{"compound": "TaTi2NbTe4Mo3", "space_group": "R-3m, #166", "method": "ML-r2SCAN+rVV10", "shear modulus of elasticity [GPa]": 46}